ML estimates for possibly hypothetical materials.

With ML-r²SCAN, we obtain for Ra<sub>2</sub>La<sub>2</sub>ZnW<sub>2</sub>O<sub>12</sub> (#148) a mean sound speed of 2.77 km/s.

With ML-r²SCAN, we obtain for Ba2HoGe2Pd3Rh3Pb4 (P4/mmm) a mean sound speed of 1.88 km/s.

Calculations on Sr<sub>2</sub>CoIr<sub>2</sub> (#71) with ML-r²SCAN yield a mean sound speed of 2.20 km/s.

Calculations on La2Ca4Bi3Cu (P-4m2) with ML-r²SCAN yield a mean sound speed of 2.20 km/s.

With ML-r²SCAN, we obtain for Sc<sub>2</sub>Co<sub>2</sub>Si<sub>2</sub>C (#12) a mean sound speed of 4.82 km/s.

With ML-r²SCAN, we obtain for Y5Ru19Ag12 (P-62m) a mean sound speed of 2.57 km/s.

Calculations on TiAuAl<sub>2</sub> (#123) with ML-r²SCAN yield a mean sound speed of 3.33 km/s.

With ML-r²SCAN, we obtain for Sc3PdAl2N (Fd-3m) a mean sound speed of 4.81 km/s.

Calculations on Sm<sub>2</sub>SiSe<sub>4</sub>S (#57) with ML-r²SCAN yield a mean sound speed of 2.66 km/s.

With ML-r²SCAN, we obtain for ZrCuBi (#14) a mean sound speed of 2.14 km/s.

With ML-r²SCAN, we obtain for Y<sub>5</sub>Al<sub>2</sub>CdAs<sub>3</sub> (#140) a mean sound speed of 3.21 km/s.

With ML-r²SCAN, we obtain for La<sub>20</sub>CSe<sub>16</sub>N<sub>3</sub> (#12) a mean sound speed of 2.77 km/s.

With ML-r²SCAN, we obtain for MgWPd<sub>4</sub>In<sub>2</sub> (#123) a mean sound speed of 2.25 km/s.

With ML-r²SCAN, we obtain for LiScW<sub>2</sub>O<sub>8</sub> (#2) a mean sound speed of 2.98 km/s.

Calculations on Ru<sub>3</sub>FeO<sub>8</sub> (#151) with ML-r2SCAN+U yield a mean sound speed of 4.43 km/s.

Calculations on Ta<sub>5</sub>Ti<sub>2</sub>V<sub>5</sub>Ga<sub>4</sub> (#115) with ML-r²SCAN yield a mean sound speed of 2.97 km/s.

Calculations on Ni<sub>4</sub>BeSn (#26) with ML-r²SCAN yield a mean sound speed of 3.14 km/s.

With ML-r²SCAN, we obtain for BaAuIn (#216) a mean sound speed of 1.33 km/s.

With ML-r2SCAN+U, we obtain for BaTi<sub>4</sub>O<sub>8</sub> (#2) a mean sound speed of 3.64 km/s.

Calculations on Zr<sub>3</sub>NiPt<sub>2</sub> (#164) with ML-r²SCAN yield a mean sound speed of 1.89 km/s.

With ML-r²SCAN, we obtain for Pt<sub>3</sub>GaTe<sub>2</sub> (#139) a mean sound speed of 1.90 km/s.

Calculations on Ge<sub>2</sub>WSe<sub>6</sub> (#15) with ML-r2SCAN+U yield a mean sound speed of 1.77 km/s.

With ML-r2SCAN+U, we obtain for GaFe<sub>3</sub>MoO<sub>7</sub> (#2) a mean sound speed of 3.83 km/s.

Calculations on Hg<sub>3</sub>Bi<sub>4</sub>Si<sub>2</sub> (#2) with ML-r2SCAN+rVV10 yield a mean sound speed of 1.25 km/s.

With ML-r²SCAN, we obtain for MgHfN<sub>2</sub> (#141) a mean sound speed of 4.79 km/s.

With ML-r²SCAN, we obtain for Sc<sub>4</sub>C<sub>2</sub>BiCr (#187) a mean sound speed of 3.63 km/s.

With ML-r²SCAN, we obtain for CaSc<sub>2</sub>TiO<sub>6</sub> (#146) a mean sound speed of 5.01 km/s.

Calculations on ZrGaMo<sub>2</sub>P<sub>2</sub> (#160) with ML-r²SCAN yield a mean sound speed of 3.83 km/s.

Calculations on CdAs2O4 (P21/c) with ML-r2SCAN+rVV10 yield a mean sound speed of 2.20 km/s.

With ML-r²SCAN, we obtain for Sr<sub>2</sub>CaSc<sub>2</sub>Ge<sub>2</sub> (#71) a mean sound speed of 2.96 km/s.

Calculations on Cu<sub>7</sub>Te<sub>7</sub>Pb<sub>3</sub>S<sub>22</sub> (#2) with ML-r2SCAN+rVV10 yield a mean sound speed of 2.08 km/s.

Calculations on Li<sub>2</sub>USnSe<sub>4</sub> (#10) with ML-r²SCAN yield a mean sound speed of 2.21 km/s.